Ba3WO6 [P1] / ML-r2SCAN (remark: without LO-TO splitting) / highest zone-center phonon 793 cm-1
trigonal GaBiTeO6 [P-31c] / ML-r2SCAN (remark: without LO-TO splitting) / highest zone-center phonon 706 cm-1
monoclinic SnPO4 [P2_1/c] / ML-r2SCAN (remark: without LO-TO splitting) / highest zone-center phonon 1203 cm-1
rhombohedral BiSb3S6 [R3m] / ML-r²SCAN+rVV10 (remark: without LO-TO splitting) / highest zone-center phonon 303 cm-1